Formula  Symmetry  Theory  Predicted band gap [eV]
monoclinic BaRh2P2  C2/c  ML-r2SCAN meta-GGA  0.00
tetragonal Zn4Cd16Hg9Se29  I41/amd  ML-r2SCAN meta-GGA  0.46
tetragonal YTi2Mn3  P4/mmm  ML-r2SCAN meta-GGA  0.00
Ga6Si6Se9S8  Cm  ML-r2SCAN meta-GGA  1.95
C6H6Cl2S4F2  P-1  ML-r2SCAN+rVV10  2.37
Ca2TiS4  Pbam  ML-r2SCAN meta-GGA  0.76
tetragonal TaNb6Pd  I4/mmm  ML-r2SCAN meta-GGA  0.00
rhombohedral Rb2Sr2Au3O  R-3m  ML-r2SCAN+rVV10  0.00